CuPd(110) on TiO2-ended SrTiO3(001) (cubic perovskite structure); ML-r²SCAN+rVV10 (remark: this method failed a lab check); work of separation: 1.4 J m⁻²
disilicon dinitride oxide (110) (sinoite structure)–titanium aluminide (101) interface; ML-r²SCAN+rVV10 (remark: this method failed a lab check); work of separation: 2.2 J m⁻²
Re(0001) on BaF2(111) (fluorite structure); ML-r²SCAN+rVV10 (remark: this method failed a lab check); work of separation: 0.6 J m⁻²
nickel germanide (011) (MnP structure)–scandium(0001) interface; ML-r²SCAN+rVV10 (remark: this method failed a lab check); work of separation: 3.5 J m⁻²
Ir(111) on NaCl(001) (rock salt structure); ML-r²SCAN+rVV10 (remark: this method failed a lab check); work of separation: 0.5 J m⁻²
lithium aluminate (100) (γ-LiAlO2 structure)–strontium(111) interface; ML-r²SCAN+rVV10 (remark: this method failed a lab check); work of separation: 0.5 J m⁻²
rhodium silicide (110) (FeSi structure)–bismuth(0001) interface; ML-r²SCAN+rVV10 (remark: this method failed a lab check); work of separation: 0.9 J m⁻²
yttrium orthoaluminate (001) (orthorhombic perovskite structure)–cadmium(0001) interface; ML-r²SCAN+rVV10 (remark: this method failed a lab check); work of separation: 0.7 J m⁻²
BaO-terminated barium titanate (001) (cubic perovskite structure)–thallium(0001) interface; ML-r²SCAN+rVV10 (remark: this method failed a lab check); work of separation: 0.4 J m⁻²
yttrium fluoride (001) (β-YF3 structure)–scandium(0001) interface; ML-r²SCAN+rVV10 (remark: this method failed a lab check); work of separation: 1.3 J m⁻²
molybdenum disilicide (101) (molybdenum disilicide structure)–iron(110) interface; ML-r²SCAN+rVV10 (remark: this method failed a lab check); work of separation: 4.3 J m⁻²
Rh(111) on LaPO4(010) (monazite structure); ML-r²SCAN+rVV10 (remark: this method failed a lab check); work of separation: 0.8 J m⁻²
titanium carbide (001) (rock salt structure)–CuZn(110) interface; ML-r²SCAN+rVV10 (remark: this method failed a lab check); work of separation: 2.2 J m⁻²
Ti(0001) on V-ended V2AlC(0001) (211 MAX structure); ML-r²SCAN+rVV10 (remark: this method failed a lab check); work of separation: 4.9 J m⁻²
zirconium nitride (110) (rock salt structure)–molybdenum(110) interface; ML-r²SCAN+rVV10 (remark: this method failed a lab check); work of separation: 3.9 J m⁻²
lanthanum aluminate (11$\bar{2}$0) (rhombohedral perovskite structure)–lanthanum(111) interface; ML-r²SCAN+rVV10 (remark: this method failed a lab check); work of separation: 1.6 J m⁻²
magnesium aluminate (001) (spinel structure)–copper(111) interface; ML-r²SCAN+rVV10 (remark: this method failed a lab check); work of separation: 0.7 J m⁻²
copper aluminum oxide (01$\bar{1}$2) (delafossite structure)–antimony(0001) interface; ML-r²SCAN+rVV10 (remark: this method failed a lab check); work of separation: 0.4 J m⁻²
platinum silicide (210) (MnP structure)–tantalum(110) interface; ML-r²SCAN+rVV10 (remark: this method failed a lab check); work of separation: 3.9 J m⁻²
Cu3Au(111) on NbSi2(0001) (C40 structure); ML-r²SCAN+rVV10 (remark: this method failed a lab check); work of separation: 3.2 J m⁻²
germanium dioxide (101) (rutile structure)–potassium(110) interface; ML-r²SCAN+rVV10 (remark: this method failed a lab check); work of separation: 1.5 J m⁻²
Os(0001) on MgSiN2(100) (β-NaFeO2 structure); ML-r²SCAN+rVV10 (remark: this method failed a lab check); work of separation: 2.5 J m⁻²
Mg-terminated potassium magnesium fluoride (001) (cubic perovskite structure)–nickel(001) interface; ML-r²SCAN+rVV10 (remark: this method failed a lab check); work of separation: 0.7 J m⁻²
sodium tantalate (010) (orthorhombic perovskite structure)–nickel(001) interface; ML-r²SCAN+rVV10 (remark: this method failed a lab check); work of separation: 0.9 J m⁻²
barium oxide (110) (rock salt structure)–tin(100) interface; ML-r²SCAN+rVV10 (remark: this method failed a lab check); work of separation: 1.1 J m⁻²
Ru(0001) on Ta2C(0001) (anti-CdI2 structure); ML-r²SCAN+rVV10 (remark: this method failed a lab check); work of separation: 6.1 J m⁻²
B-terminated zirconium diboride (0001) (aluminium diboride structure)–indium(101) interface; ML-r²SCAN+rVV10 (remark: this method failed a lab check); work of separation: 2.6 J m⁻²
Mg(0001) on MgCO3(10−14) (calcite structure); ML-r²SCAN+rVV10 (remark: this method failed a lab check); work of separation: 0.4 J m⁻²
Si-terminated pentatungsten trisilicide (110) (W5Si3 structure)–niobium(110) interface; ML-r²SCAN+rVV10 (remark: this method failed a lab check); work of separation: 4.2 J m⁻²
molybdenum diboride (10$\bar{1}$4) (rhombohedral molybdenum diboride structure)–palladium(001) interface; ML-r²SCAN+rVV10 (remark: this method failed a lab check); work of separation: 4.1 J m⁻²
Tl(0001) on HfN(110) (rock salt structure); ML-r²SCAN+rVV10 (remark: this method failed a lab check); work of separation: 1.8 J m⁻²
tantalum disilicide (11$\bar{2}$1) (C40 structure)–ruthenium(0001) interface; ML-r²SCAN+rVV10 (remark: this method failed a lab check); work of separation: 4.9 J m⁻²